Machine-learning estimates, not calculations

Task: estimate the ML-estimated hybrid DFT (HSE06) result for the N–Te complex (N_{O}–Te_{O}) in monoclinic zirconia (P2_1/c) (remark: shallow levels aren't counted).
Answer: (7+/5+) charge transition level above the VBM 0.72 eV

Task: estimate the surrogate hybrid DFT (HSE06) result for the Be–Na complex (Be_{Si}–Na_{i}) in α-quartz silica (P3_221).
Answer: binding energy for Fermi level at the conduction band minimum (> 0 is attractive) 0.87 eV

Task: estimate the estimated hybrid DFT (HSE06) result for the C–Y complex (C_{N}–Y_{B}) in cubic BN (boron nitride) (F-43m).
Answer: binding energy for C_{N}^{0} + Y_{B}^{1+} ⇌ (C_{N}-Y_{B})^{1+} (> 0 is attractive) 1.64 eV

Q: What does estimated hybrid DFT (HSE06) give for the Be–O complex (Be_{C}–O_{C}) in 4H-silicon carbide (remark: shallow levels aren't counted)?
A: The donor ionization energy (1+/0) is 2.48 eV.